As4P12Se9S3 (P21); ML-r2SCAN; G: 9.0 GPa
PdIn4 (P3121); ML-r2SCAN; G: 21.7 GPa
Ac2C2N (C2/m); ML-r2SCAN; G: 34.7 GPa
LiPdF2 (Fm-3m); ML-r²SCAN+rVV10; G: 24.9 GPa